# Properties predicted by machine learning for real and hypothetical materials (not simulated directly)

[ML-r²SCAN] Ba3LaRhO6 [No. 167], at 300 K: lattice thermal conductivity κ_pure of isotopically pure material = 4.2 W m-1 K-1
[ML-r²SCAN] GdTiTaO6 [No. 30]: isotopically pure average lattice thermal conductivity at 300 K (r2SCAN, BTE) = 4.5 W m-1 K-1
[ML-r²SCAN+rVV10] MgIn2Te4 [No. 82], at 300 K: lattice thermal conductivity κ_pure of isotopically pure material = 3.09 W m-1 K-1
[ML-r²SCAN] Ba2(OH)2IBr [No. 156], temperature: 300: isotopically pure average lattice thermal conductivity at 300 K (r2SCAN, BTE) = 1.61 W m-1 K-1
[ML-r²SCAN] PbLuBi3Ge3O13 [No. 173], temperature: 300: isotopically pure average lattice thermal conductivity at 300 K (r2SCAN, BTE) = 0.79 W m-1 K-1
[ML-r²SCAN] CS [No. 131], temperature: 300: isotopically pure average lattice thermal conductivity at 300 K (r2SCAN, BTE) = 20.9 W m-1 K-1
[ML-r²SCAN] BaRh2O4 [No. 62]: isotopically pure average lattice thermal conductivity at 300 K (r2SCAN, BTE) = 15.6 W m-1 K-1
[ML-r²SCAN] Zn11SnTe8Se4 [R-3c], at 300 K: lattice thermal conductivity κ_pure of isotopically pure material = 1.89 W m-1 K-1
[ML-r²SCAN+U] Sr3Mg2Fe(CO3)6 [No. 2], at 300 K: lattice thermal conductivity κ_pure of isotopically pure material = 2.59 W m-1 K-1
[ML-r²SCAN] K6Nb2Mg2HgCdO12 [No. 3], temperature: 300: isotopically pure average lattice thermal conductivity at 300 K (r2SCAN, BTE) = 1.89 W m-1 K-1
[ML-r²SCAN] Al5In2Sb7 [No. 73]: isotopically pure average lattice thermal conductivity at 300 K (r2SCAN, BTE) = 11.8 W m-1 K-1
[ML-r²SCAN] YP13Ru4 [P42/m], at 300 K: lattice thermal conductivity κ_pure of isotopically pure material = 6.4 W m-1 K-1
[ML-r²SCAN+rVV10] Sc6Ta3Mn2VFe3S21 [No. 5], at 300 K: lattice thermal conductivity κ_pure of isotopically pure material = 2.21 W m-1 K-1
[ML-r²SCAN] CsNd(SO4)2 [No. 2], at 300 K: lattice thermal conductivity κ_pure of isotopically pure material = 1.05 W m-1 K-1
[ML-r²SCAN] MgSiF6 [No. 163], at 300 K: lattice thermal conductivity κ_pure of isotopically pure material = 8.1 W m-1 K-1
[ML-r²SCAN+U] AlVO4 [No. 136], at 300 K: lattice thermal conductivity κ_pure of isotopically pure material = 14.1 W m-1 K-1